Compound, Symmetry, Functional, Ferromagnetic stabilization energy relative to the lowest competing magnetic order [meV per magnetic atom]
Sc2Ni3GaO8, "P-1, triclinic", ML-DFT-r2SCAN, -6
Ti2Tc7NiAg5Se21, "Cm, monoclinic", ML-DFT-r2SCAN, -43
NaMn5Ge3, "P4/nmm, tetragonal", ML-DFT-r2SCAN, -91
YCoCuSi2, "I-4m2, tetragonal", ML-r2SCAN+rVV10, 6
Al3Fe3CoAg3O12, "C2, monoclinic", ML-r2SCAN+U, -141
SrLa5OsO11, Pnma, ML-r2SCAN+U, -4
CrPd5Au6, "Immm, orthorhombic", ML-DFT-r2SCAN, -26
Ga4FeS, P4/nbm, ML-DFT-r2SCAN, -27
BiZrNi, "P4/mbm, tetragonal", ML-DFT-r2SCAN, -1
La3CoSi3, "P-1, triclinic", ML-DFT-r2SCAN, -8
NaYTaFeO6, "C222, orthorhombic", ML-DFT-r2SCAN, -87
Sc2MnN, "Cmcm, orthorhombic", ML-DFT-r2SCAN, -62